* SnHgCs2Te4 (I-42m): ML-r2SCAN meta-GGA bulk modulus B 15.4 GPa